Surrogate-model predictions

At the surrogate r2SCAN+rVV10 level, P6/mmm YSi2(11-20) on Im-3m Fe(100) shows a work of separation of 3.61 J/m².

According to surrogate r2SCAN+rVV10, a TaN(10-10) (P-6m2)/SnF3(100) stack (remark: this method failed a lab check: work of separation) has a work of separation of 0.82 J/m².